formula  space group  functional  Young's modulus (Y) [GPa]
Po₄OsSe₃  P2/c  ML-r²SCAN+rVV10  49.2
intermetallic Mg₅Ca₅Sn₂  C2/m  ML-r2SCAN meta-GGA  47.4
Ta₄Ga₂C (tantalum gallium carbide)  Fd3̄m  ML-r2SCAN meta-GGA  310
CaMo₂O₅ (calcium molybdenum oxide)  Pbca  ML-r2SCAN meta-GGA  176
NaSmZnTe₃ (sodium samarium zinc telluride)  Cmcm  ML-r²SCAN+rVV10  30.0
LiMgY4P6O16  C2221  ML-r2SCAN meta-GGA  100
Au3InV  P21/m  ML-r2SCAN meta-GGA  73
ScB₃C₃  R3̄c  ML-r2SCAN meta-GGA  331
Rb2CaCdF6  P4/mcc  ML-r2SCAN meta-GGA  67
Zr2CoRh  Pmn21  ML-r2SCAN meta-GGA  121
intermetallic Ir₄PdSn₂  I4/mmm  ML-r2SCAN meta-GGA  231
CuMoO₄ (copper molybdenum oxide)  Cmcm  ML-r2SCAN meta-GGA  87
YbSn2  P63/mmc  ML-r²SCAN+rVV10  67
intermetallic K₃Mg₃Tl₄Bi  Cmmm  ML-r²SCAN+rVV10  29.6
GeVO₄(OH)  P2₁/c  ML-r²SCAN+U+rVV10  111
Na₂HfWO₆ (sodium hafnium tungsten oxide)  P2₁/c  ML-r2SCAN meta-GGA  240
Ag₂MnF₅ (silver manganese fluoride)  Pbam  ML-r²SCAN+U  44.7
Rb₄HfTe₄ (rubidium hafnium telluride)  I4̄2m  ML-r²SCAN+rVV10  13.2
intermetallic Sc₃Zr₂Co₂  C2/m  ML-r2SCAN meta-GGA  100
GaAg3Te3  C2/m  ML-r2SCAN meta-GGA  29.2
ScZr2TiBi2  I4mm  ML-r2SCAN meta-GGA  80
Ca₃Eu₃V₄O₁₄ (calcium europium vanadium oxide)  Cmc2₁  ML-r²SCAN+U  216
Y4PN3  P63/mmc  ML-r²SCAN+rVV10  214
Sr₇HfN₆ (strontium hafnium nitride)  Pbcn  ML-r2SCAN meta-GGA  91